Estimates, from a fitted model

# ML-estimated energy gap [eV]; ML-estimated modulus of rigidity [GPa]
GdFe(BiO3)2: 2.1, 45.0
LiHoSe2: 2.8, 27.6
Sr2Ga6S11: 3.6, 23.2
AgGdO2: 3.6, 31.1
Zn0.91Y0.09O (P63mc): 3.3, 41.8
Ag0.1Li2.9VO4: 3.0, 32.7
Sm(AuTe)3: 0.34, 17.3
CeDy7Mg3S15: 2.3, 32.1
Cs4Zn2As2Se6.9S0.1: 2.2, 8.1
KCr0.9Mn1.1Se4 (Fd-3m): 0.77, 12.1
NdIn2Si4Ir4: 0.38, 79
Pb0.98Ag0.02Se (Fm-3m): 0.25, 25.8
V0.05W0.95Se2: 1.5, 35.2
Sr5Cd(Ga2S5)3: 3.4, 22.4
K0.25Rb0.75PrS2: 3.5, 24.3
Ge0.4Ti0.6Se2: 0.47, 21.3
RbDyCdS3: 3.2, 19.1
ErCu3Se3: 0.9, 28.5
Ba3InPb0.06S4Cl0.94: 3.3, 22.1
Ca2ZnP2: 1.8, 37.9
Nd1.95Sm0.05Mo2S7 (Fd-3m): 0.8, 42.3
Yb2ZnS4: 2.6, 28.4
Li0.37K0.63BrO3: 5.5, 13.5
ZnCu2Sn0.7Ge0.3Se4: 1.1, 25.9
BaRhO2: 0.9, 37.3
Tl2GeCo2O4: 1.9, 25.0
NdInCoSeO2: 1.1, 43.7
Ag2DyLi3Te4: 1.3, 18.5
Pb0.69Sn0.31O2: 1.7, 61
BaZr0.89Fe0.11S3: 1.3, 33.1